ML estimates for possibly hypothetical materials (not calculations)

Calculations on the NbBO4(100) [I41/amd]/WSe2(0001) [P63/mmc] heterojunction with ML-r²SCAN+rVV10 with HSE06 band edges yield a valence band offset Ev(NbBO4) − Ev(WSe2) of -3.69 eV.
With ML-r²SCAN+rVV10 with HSE06 band edges, we obtain for the Cu2HgGeS4(110) [I-42m]/InGaAs2(100) [P-4m2] [zincblende (110)] heterojunction a valence band offset Ev(Cu2HgGeS4) − Ev(InGaAs2) of -0.50 eV.
Calculations on C2/m As2Te3(100) on Cccm SrGa2Te4(010) with ML-r²SCAN+rVV10 with HSE06 band edges yield a valence band offset Ev(As2Te3) − Ev(SrGa2Te4) of -0.38 eV.
With ML-r²SCAN+rVV10 with HSE06 band edges, we obtain for the La2O2Te(101) [I4/mmm]/Ba2SnO4(001) [I4/mmm] heterojunction a valence band offset Ev(La2O2Te) − Ev(Ba2SnO4) of 2.27 eV.
With ML-r²SCAN+rVV10 with HSE06 band edges, we obtain for the CdS(100) [F-43m]/Cu2ZnSnS4(100) [I-4] heterojunction a valence band offset Ev(CdS) − Ev(Cu2ZnSnS4) of -1.02 eV.
With ML-r²SCAN+rVV10 with HSE06 band edges, we obtain for Pnma Ca3AsN(110) on Pnma GeSe(100) a valence band offset Ev(Ca3AsN) − Ev(GeSe) of 0.75 eV.
With ML-r²SCAN+rVV10 with HSE06 band edges, we obtain for Fm-3m Rb2Te(110) on Fm-3m PbS(110) a valence band offset Ev(Rb2Te) − Ev(PbS) of -0.76 eV.
Calculations on the K2SO4(001) [Pnma]/ZnSnAs2(101) [I-42d] heterojunction, fit 2 with ML-r²SCAN+rVV10 with HSE06 band edges yield a valence band offset Ev(K2SO4) − Ev(ZnSnAs2) of -3.01 eV.